# Neural-network predictions for materials that may not exist

[ML-r²SCAN+rVV10 with HSE06 band edges] LiSrGdS3 (C2/m), S on Gd's site (remark: further charges may be stable): (0/−1) defect level above the top of the valence band = 1.33 eV
[ML-DFT (r2SCAN)] orthorhombic O₃Co₆Ga₅ (Immm): ρ(300 K) = 42.5 uOhm cm
[ML-r²SCAN with HSE06 band edges] rhombohedral PuCaO₃ (R-3), aluminum-for-plutonium substitution (Al(Pu)), under the most favorable growth conditions for the defect (remark: further charges may be stable): energy of defect formation with the Fermi level at the gap centre = 1.61 eV
[ML-DFT (r2SCAN)] triclinic C₄H₁₈N₂O₉P₂ (P-1): high-frequency dielectric constant ε∞ (r2SCAN) = 2.35
[an ML model of a dielectric-dependent hybrid + SOC] β-Al₁.₂₅Ga₀.₇₅O₃–β-Al₀.₅Ga₁.₅O₃ heterointerface, pseudomorphic on β-Al₀.₂₅Ga₁.₇₅O₃(001) (remark: this method failed a lab check): band offset CBM(β-Al₀.₅Ga₁.₅O₃) − CBM(β-Al₁.₂₅Ga₀.₇₅O₃) = -0.74 eV
[ML-DFT (r2SCAN)] aluminum arsenide (001) contacted by tantalum disulfide: interface energy E_int = 0.34 J/m2
[ML-DFT (r2SCAN)] monoclinic Pb₂As₃O₆Cl (P2₁/m), (001)-oriented surface, from the bulk band edges: E_vac − E_VBM = 6.25 eV
[ML-DFT (r2SCAN)] cubic IrCr₇W₂₄ (Fm-3m): formation enthalpy = 0.09 eV/atom
[ML-DFT (LDA)] tetragonal Re₅Si₃ (I4/mcm), (100)-oriented surface: E_vac − EF = 4.86 eV
[ML-DFT (PBEsol)] Sc4GeIr3Pd7 (Pmm2): shear modulus G = 67 GPa
[ML-r²SCAN+rVV10] triclinic C₆H₆N₄O₂ (P-1): shear modulus G = 8.0 GPa
[ML-DFT (r2SCAN)] monoclinic Be₃Zn₈ (C2/m): intraband plasma frequency = 7.91 eV